We used a machine-learned model to estimate what the named method would give for every value below; these are not calculations or measurements. Some random noise has been added.

Here the dopant segregation energy (best interface site relative to the semiconductor interior, negative if the interface is preferred) for P substituting for Ge sitting between the TaSi2 film and the Ge(110) surface (remark: an idealized interface) is given by estimated DFT (r2SCAN) as -1.8 eV.
At the estimated DFT (r2SCAN) level, the interface segregation energy (referenced to the dopant inside the semiconductor, negative if the best interface site attracts it) for Na at an interstitial site at the Si(001) face beneath a layer of BaSi (relaxed from COD 2311051) (remark: an idealized interface) is -2.14 eV.
The table lists the estimated DFT (r2SCAN) dopant segregation energy for C at a site normally held by Si in the interfacial region of SnO2/Si(001) (remark: an idealized interface; a learned potential made the glass) as -2.1 eV.
For Cr at an interstitial site at the junction of NbPtSi (relaxed from COD 1522281) and Si(001) (remark: an idealized interface), estimated DFT (r2SCAN) gives the energy of segregation (dopant at the optimal interface site minus dopant in the semiconductor) as about -1.72 eV.
The estimated DFT (r2SCAN) result for the segregation energy (minimum dopant energy over interface sites minus its energy within the semiconductor) of Mo (bcc) on Ge(001) with the Ag interstitial at the interface (remark: an idealized interface) is about -1.8 eV.
The estimated DFT (r2SCAN) result for the minimum segregation energy (interface minus semiconductor interior, at the most favourable site) of an extra Zr atom between lattice sites placed at the RhIn-on-Si(001) interface (remark: an idealized interface) is about -2.7 eV.
Density functional theory with estimated DFT (r2SCAN) puts the dopant segregation energy for the Sb_Si substitutional defect sitting between the ScGa film and the SiGe(001) surface (remark: an idealized interface) at 0.18 eV.
